Calculated results with some random noise added

approximate DFT-HSE06 gives a complex of substitutional S and substitutional Te (S_Si–Te_Si) in c-Si a pair binding energy (energy released on pairing) for (S_Si–Te_Si)⁺¹ formed from S_Si⁰ + Te_Si⁺¹ of 2.14 eV.

approximate DFT-HSE06 gives a complex of an As dopant on a N site and a Zn dopant on a Ga site (As_N–Zn_Ga) in alpha-GaN (remark: As_N–Zn_Ga(+3) can rearrange into a lower defect; As_N–Zn_Ga can rearrange into a lower defect) a pair binding energy (energy released on pairing) for (As_N–Zn_Ga)⁺³ formed from As_N⁺¹ + Zn_Ga⁰ + 2 h⁺ of 1.67 eV.